Estimated by a model fitted to DFT

With ML-predicted HSE06, we obtain for substitutional Te on the O site with N substituting for O as its nearest neighbour in monoclinic HfO2 in P21/c a binding energy of the pair in charge state -1 of 0.28 eV.